ML-r²SCAN predicts that the dilute limit of Sr doping in gallium (Fm-3m, #225) has a heat of solution from its element of 0.17 eV.
ML-r2SCAN+rVV10 with HSE06 band edges gives Pb(111) in contact with monoclinic tungsten trioxide-structured WO$_3$(001) an electron barrier of 0.28 eV.
ML-r²SCAN gives ScIn$_3$ in contact with c-BN(001) an interface energy of 3.24 J/m².
ML-r²SCAN predicts that intermetallic Ti$_4$NbRh (P4/mmm, #123) has a plasma frequency of 3.90 eV.
ML-RPBE predicts that the intermetallic MnNi$_4$Al$_3$ (11-20) surface (R-3m, #166) has an adsorption energy of H by RPBE of -0.45 eV.
ML-r²SCAN predicts that barium hexafluorohafnate (R-3, #148) has an estimated band gap of 7.71 eV.
ML-r²SCAN gives Be3Ti on amorphous ZrO2 with 4.5 O/nm² between them (remark: a learned potential made the glass; this method failed a lab check) an effective work function of 3.73 eV.
ML-r2SCAN+rVV10 predicts that bcc Na(110) on top of L12 ScRh$_3$(100) (remark: this method failed a lab check) has a work of separation of 1.79 J/m².
ML-r²SCAN gives HgHfF6 (R-3) an estimated band gap of 4.21 eV.
ML-r²SCAN predicts that SrZnNbN$_3$ (strontium zinc niobium nitride) (Cc, #9) has an electronic permittivity by r2SCAN of 5.95.
ML-r²SCAN gives a neutral palladium vacancy in intermetallic Pd$_5$ZnTl (P4/mmm, #123) (palladium-rich environment) a formation energy of 0.71 eV.
ML-r²SCAN predicts that Au$_4$Si (gold silicide) (I4/m, #87) has a formation energy of 0.10 eV per atom.
ML-r²SCAN gives intermetallic PdAl$_{13}$ (C2/m, #12) a shear modulus of 40.4 GPa.
ML-r²SCAN gives the crystalline PbPtC$_2$/a-Al$_2$O$_3$ interface, with 2 interfacial O atoms per nm² (remark: a learned potential made the glass) a unrelaxed work of separation of 1.80 J/m².
an ML model of a learned potential predicts that amorphous 44.7SiO$_2$-37.6MgO-17.6Ga$_2$O$_3$ (mol%) has a density of 3.03 g/cm³.
ML-r2SCAN, from the Fermi surface predicts that Cr2TiN2H (P-3m1) has a mean plasma frequency of 3.07 eV.
ML-r²SCAN gives the BaNi$_2$AsSn (113) surface (P4/nmm, #129) a surface energy of 0.73 J/m².
an ML model of the study of adsorption in HSE06+D4 (starting from r2SCAN's structures) gives the intermetallic Rh$_2$HfSn (112) surface (I4/mmm, #139) an adsorption energy of CO by HSE06+D4 of -1.67 eV.
ML-r²SCAN gives intermetallic Mg$_{14}$HfIn (Amm2, #38) an estimated band gap of 0.00 eV.
ML-r²SCAN gives calcium metasilicate (Pnma, #62) a mean linear thermal expansion at 300 K of 9.1 ppm/K.
ML-r²SCAN gives MgHf2N2S2 (R-3m) (temperature: 300) a mean lattice thermal conductivity with one isotope of each element at 300 K by the Boltzmann equation in r2SCAN of 13.2 W/(m K).
ML-r2SCAN+U predicts that SrCr10O15 (Cmce) has a bulk modulus of 175 GPa.
ML-r2SCAN+rVV10 with HSE06 band edges gives the cubic Ba$_2$MgWO$_6$(111)/CsCl-type TlCl(110) interface, lattice match 2 a valence offset (film less substrate) of -0.68 eV.
ML-r2SCAN with hybrid band edges predicts that the a-Nb$_{0.8}$Hf$_{0.2}$O$_{2.4}$/4H-SiC interface (remark: a learned potential made the glass; this method failed a lab check) has an electron barrier of -0.13 eV.